Pt₂In₃ (P-3m1), (01-11) slab
functional: ML-r²SCAN
surface formation energy: 0.9 J/m^2

BaZrSnO5 (C2/c), (130) surface
functional: ML-r²SCAN
surface formation energy: 1.1 J/m^2

Cd₃In₂O₆ (R3m), (10-11) slab
functional: ML-r²SCAN
surface formation energy: 0.9 J/m^2

Pd₃Y₄In (R-3m), (01-12) slab
functional: ML-r²SCAN
surface formation energy: 1.2 J/m^2

RaFe₂Se₃ (P2₁2₁2₁), (1 0 1) slab
functional: ML-r2SCAN+rVV10
surface formation energy: 0.6 J/m^2

Li(H₂O)(TeH) (C2/m), (0 0 1) slab
functional: ML-r2SCAN+rVV10
surface formation energy: 0.2 J/m^2

BaPdSb₂ (P4/nmm), (1 0 3) slab
functional: ML-r2SCAN+rVV10
surface formation energy: 0.7 J/m^2

YbYSb₂ (R-3m), (10-14) slab
functional: ML-r²SCAN
surface formation energy: 0.6 J/m^2

ZrRu2B2 (Fddd), (110) surface
functional: ML-GGA-PBEsol
surface formation energy: 2.4 J/m^2

SrCu₄Si₃ (P4/mmm), (1 0 1) slab
functional: ML-r²SCAN
surface formation energy: 1.1 J/m^2

La₃Sc₃AlHO₁₀ (R-3c), (10-14) slab
functional: ML-r²SCAN
surface formation energy: 1.3 J/m^2

(CO₂)₂(CrO₃) (P2₁), (1 0 1) slab
functional: ML-r2SCAN+rVV10
surface formation energy: 0.2 J/m^2